Surrogate-model predictions

Crystal; Space group; Case; Theory; Result
β-Ga2O3; C2/m; Ca on Ga's site next to interstitial Cu; ML-predicted HSE; association energy (Fermi level at the host's own trapped hole's level, energy cost of separating the pair) 0.32 eV
α-aluminium oxide; No. 167; C_{Al}-Cu_{i} pair; ML-estimated HSE; association energy (C_{Al}• + Cu_{i}•• → (C_{Al}–Cu_{i})•••, energy cost of separating the pair) 0.57 eV